Surrogate-model predictions

crystal & functional & remark & separation work [J/m²] \\
\hline
trigonal calcium metaantimonate (10-12) on orthorhombic Bi2GeO5(100) & ML-estimated r2SCAN+rVV10 & - & 1.3 \\
R-3m SrZrN2(10-14) on Fm-3m Rb2O(110) & ML-estimated r2SCAN+rVV10 & - & 0.7 \\
cubic ruthenium aluminide (110) on rocksaline MgMoN2(10-10) & ML-estimated r2SCAN+rVV10 & this method failed a lab check: work of separation & 2.2 \\
tetragonal molybdenum dioxide (001) on hexagonal YCu5(10-10) & ML-estimated r2SCAN+rVV10 & - & 2.8 \\